crystal & symmetry & theory & electronic part of the relative permittivity (ε$_{el}$) \\
\hline
ordered Cs$_{2}$Sn$_{0.5}$Ge$_{0.5}$SbP & Ibam & ML-hybrid DFT (HSE06) & 5.92 \\